Estimates, from a fitted model

For each compound: ML-estimated atomic volume [Å³]; ML-estimated incompressibility [GPa]; ML-estimated enthalpy of formation [eV/atom]; ML-estimated Debye temperature [K]; ML-estimated melting point T_m [K]
orthorhombic TaH5C3Br5N (Pna2_1, #33): 19.02 9.3 -0.44 154 502
KCa2Nb3S10: 23.0 38.1 -1.42 262 1322
NbP2H10C10Cl4: 13.67 9.4 -0.18 224 511
Li5Se5Cl: 20.8 26.2 -1.15 240 805
Ba2Mg9N3F13: 12.47 85 -3.14 518 1516
OGeAs: 19.69 29.3 -0.86 263 968
Eu3Mg2Cu2P4: 21.2 62 -1.05 313 1510
Tl2Zr4K3F23: 15.53 26.5 -3.51 228 862